# A fitted model's guesses for possibly hypothetical materials

| Formula | Symmetry | System | Functional | Remark | Result |
|---|---|---|---|---|---|
| 1L ZrS2/TaS2 | - | - | ML-r²SCAN+rVV10 | - | unrelaxed work of separation W_sep 0.26 J/m² |
| Cu2BeSnSe3S | Cm | H at an interstitial site | ML-r²SCAN with HSE06 band edges | further charges may be stable | (+/0) thermodynamic transition level above the valence band edge 0.81 eV |
| Rb2AuSb | Cmcm | - | ML-r²SCAN+rVV10 | - | bulk modulus B 18.8 GPa |
| TlBiF4 | P21/m | (100) surface | ML-r2SCAN meta-GGA | - | specific surface energy 0.18 J/m² |
| non-crystalline Si11Sb6As6Se65S12 | - | - | an ML model of a learned potential | - | density ρ 3.74 g/cm^3 |
| La4Ti4O12NF | F-43m | - | ML-HSE06 hybrid DFT | - | high-frequency dielectric constant 5.12 |
| PtAl2 contact on Si(110), with segregated Zn | - | - | ML-r2SCAN meta-GGA | - | interface energy 0.99 J/m² |
| Cs2KNp2O7 (cesium potassium neptunium oxide) | I4/mmm | - | ML-r2SCAN meta-GGA | - | average electron effective mass 2.8 m_e |